Machine-learning estimates, not calculations

ML-DFT-HSE06 run on α-aluminum oxide (R-3c, no. 167), iron–zirconium complex (Fe_Al–Zr_Al) finished: binding energy (positive if they attract) (Fe_Al(0) + Zr_Al(+1) → Fe_Al–Zr_Al(+1)) = 0.19 eV
ML-predicted DFT-HSE06 run on monoclinic hafnia (P21/c, no. 14), tin–nickel complex (Sn_Hf–Ni_i) finished: binding energy (positive if they attract) (Sn_Hf(0) + Ni_i(+1) → Sn_Hf–Ni_i(+1)) = 0.2 eV
surrogate DFT-r2SCAN run on SiC (silicon carbide) (P63mc, no. 186), V_C-mediated Co_C diffusion, 4H, charge state +1 finished: migration barrier = 4.93 eV